Machine-learning estimates, not calculations

With ML-estimated DFT-HSE06, we obtain for the Li–Ca complex (LiHf–CaHf) in monoclinic HfO2 (P21/c, No. 14) a binding energy (positive if they attract) (Ca_Hf(0) + Li_Hf(-1) → Ca_Hf–Li_Hf(-1)) of 1.34 eV.

Calculations on the N–Be complex (N(i)–Be(i)) in GaN with ML-predicted DFT-HSE06 yield a binding energy (positive if they attract) (Be_i(+2) + N_i(-1) → Be_i–N_i(+1)) of 2.66 eV.

Calculations on the vacancy–Na complex (VSi–NaHf) in zircon-type HfSiO4 with ML-predicted DFT-HSE06 yield a binding energy (positive if they attract) (Na_Hf(+1) + v_Si(0) → Na_Hf–v_Si(+1)) of 1.87 eV.

With ML-DFT-HSE06, we obtain for the Sc–Na complex (ScIn–NaIn) in CuAu-I ordered InGaAs2 (ordered alloy structure) a binding energy (positive if they attract) (between neutral defects) of 0.04 eV.

Calculations on the Li–H complex (Li(i)–H(i)) in 4H-SiC with ML-DFT-HSE06 yield a binding energy (positive if they attract) (H_i(-1) + Li_i(+1) → H_i–Li_i(0)) of 1.2 eV.

With ML-predicted DFT-HSE06, we obtain for the Ga–F complex (Ga(i)–F(O)) in β-Ga2O3 a binding energy (positive if they attract) (Fermi level at the conduction band's bottom) of 0.32 eV.

Calculations on the Fe–N complex (Fe(i)–N(O)) in HfZrO4 (Pc, No. 7) (ordered alloy structure) with surrogate DFT-HSE06 yield a binding energy (positive if they attract) (N_O(-1) + Fe_i(0) → N_O–Fe_i(-1)) of 0.28 eV.

With ML-DFT-HSE06, we obtain for the Li–Al complex (LiAl–AlN) in AlN a binding energy (positive if they attract) (Fermi level at the valence band's top) of 5.86 eV.

With estimated DFT-HSE06, we obtain for the Sn–C complex (SnAl–CO) in sapphire (Al2O3) a binding energy (positive if they attract) (C_O(-2) + Sn_Al(+1) → C_O–Sn_Al(-1)) of 2.7 eV.

With ML-DFT-HSE06, we obtain for an interstitial vanadium atom adjacent to an interstitial O atom in C (Fd-3m, No. 227) a binding energy (positive if they attract) (O_i(-2) + vanadium_i(+1) → O_i–vanadium_i(-1)) of 4.31 eV.